# A fitted model's guesses for materials that may not exist (not first-principles results)

When Y6O2BiMo3 (C2/m) is calculated with ML-r²SCAN, the Young's modulus is 131 GPa. When Ir(001) on SnO(001) is calculated with ML-r²SCAN+rVV10 (remark: this method failed a lab check), the contact angle is 106 degrees. When CuCo₃Pd₂S₈ (R3m, No. 160) is calculated with ML-r²SCAN, the permittivity at 633 nm (ε2) is 17. We ran ML-r²SCAN+rVV10 on Mg6BaRu2S2 (Cmmm) and found that its Young's modulus is 69 GPa. We ran ML-r²SCAN on Rb₂Hg₃Se₂S₂ (Pbcn, No. 60) and found that its cohesive energy is 2.3 eV/atom. When CaMo₂O₄(AsO₄)₂ (P2₁/c, No. 14) is calculated with ML-r²SCAN, the strongest infrared line's intensity is 2806 km/mol. We ran ML-r²SCAN shifted to the HSE06 gap on CsAm(CrO₄)₂ (P1̄, No. 2) and found that its birefringence at long wavelengths is 0.07. When Li₃Tc₂F₄ (P3m1, No. 156) is calculated with ML-r²SCAN, the volume is 11 Å³ per atom.